Estimated by a model fitted to DFT

[surrogate HSE06] α-Al2O3, Ca substituting for Al next to Re substituting for Al (remark: shallow levels aren't counted): E(-2/-3) − E_VBM = 7.81 eV
[ML-HSE06] beta-Ga2O3, Ni at a Ga site beside Ca substituting for Ga: defect-pair binding energy for Ca_Ga(-1) + Ni_Ga(+1) → Ca_Ga–Ni_Ga(0) = 0.63 eV
[surrogate HSE06] InGaZnO4 (P2/m), Sc replacing a Zn atom paired with a H atom at an interstitial site, an ordered alloy: complex binding energy with E_F at the valence band's top = -0.22 eV
[ML-estimated HSE06] monoclinic ZrO2, Hf-on-Zr substitution as a nearest neighbour of Ba at a site normally held by Zr: charge-neutral pair binding energy = 0.04 eV
[ML-predicted HSE06] In2O3 (Ia-3), diffusing Mn interstitials, q = +4, bixbyite: migration barrier = 1.48 eV
[ML-HSE06] rhombohedral LaAlO3, In at an Al site next to P at a La site: binding energy with the Fermi level at mid-gap = 0.31 eV
[surrogate HSE06] 4H-SiC, complex of interstitial Fe and an extra, interstitial H atom (remark: shallow levels aren't counted): energy of the +1/0 transition above the valence band top = 1.39 eV
[estimated HSE06] monoclinic HfO2, one C atom in place of a host Hf atom as a nearest neighbour of S at a site normally held by O: neutral-state association energy = 2.68 eV
[ML-predicted HSE06] wurtzite BeO (P63mc), Ti occupying one Be site next to Cl occupying one O site (remark: shallow levels aren't counted): transition level for +2/+1 relative to the VBM = 4.4 eV
[estimated HSE06] anatase TiO2, Se on O's site next to Y on Ti's site (remark: shallow levels aren't counted): energy of the +1/-1 transition below the conduction band bottom = 1.62 eV
[ML-predicted HSE06] Cu2O (Pn-3m), C interstitial with a single S atom replacing O as its nearest neighbour: association energy for S_O(0) + C_i(0) → S_O–C_i(0) = 0.3 eV
[ML-HSE06] silicon, B_Si substitution next to S on the Si site: binding energy evaluated at the conduction band's bottom = 0.26 eV
[ML-HSE06] wurtzite GaN, Fe at a site normally held by Ga in the first coordination shell of a single Zr atom replacing Ga: binding energy at E_F = mid-gap = 0.09 eV
[ML-estimated HSE06] B4 ZnO, P_Zn substitution next to a H atom at an interstitial site: complex binding energy, P_Zn(+3) + H_i(+1) → P_Zn–H_i(+4) = -1.08 eV
[estimated HSE06] HfZrO4 (Pc), Ta on Zr's site next to interstitial N, an ordered alloy: binding energy of the pair in charge state +4 = -0.04 eV
[surrogate HSE06] zircon, ZrSiO4, Zr vacancy paired with one W atom in place of a host Zr atom at nearest-neighbour distance (remark: shallow levels aren't counted): thermodynamic -2/-3 level above the valence band = 4.29 eV
[ML-HSE06] zinc-blende GaAs, complex of Zn in place of one Ga atom and a Mn_i interstitial: binding energy (Fermi level at the valence band's top) = 0.87 eV
[ML-HSE06] cubic Y2O3 (Ia-3), W_Y-H_i pair: binding energy associated with W_Y(+2) + H_i(+1) → W_Y–H_i(+3) = -0.17 eV
[ML-predicted HSE06] wurtzite AlN, La on Al's site next to interstitial N: binding energy of the pair in charge state -1 = 0.48 eV
[surrogate HSE06] zinc-blende GaP, Si_Ga-Mn_i pair: complex binding energy for total charge +1 = 0.16 eV
[ML-estimated r2SCAN] Si2N2O (Cmc21), migration of interstitial gallium, orthorhombic, charge 0: long-range migration barrier = 0.7 eV
[ML-estimated r2SCAN] GeO2 (P42/mnm), +1 state of interstitial Co, rutile: migration barrier = 0.48 eV
[estimated HSE06] C (Fd-3m), Sn at a C site beside Si in place of one C atom: E_B (neutral) = -3.18 eV
[ML-HSE06] 2H-MoS2 (P63/mmc), substitutional Re on the Mo site paired with Si occupying one Mo site at nearest-neighbour distance: fixed-charge binding energy for Re_Mo(+1) + Si_Mo(-1) → Re_Mo–Si_Mo(0) = 0.39 eV